Surrogate-model predictions for real and hypothetical materials (not simulated directly):

- tetragonal Na<sub>6</sub>PbO<sub>5</sub> (space group I4mm): ML-r²SCAN bulk modulus 60 GPa
- triclinic NiPtZn (space group P-1): ML-r²SCAN bulk modulus 195 GPa
- monoclinic KTh<sub>2</sub>(TaO<sub>4</sub>)<sub>3</sub> (space group C2/c): ML-r²SCAN bulk modulus 127 GPa
- Y9Zn9SbN2 (space group I4mm): ML-r²SCAN bulk modulus 81 GPa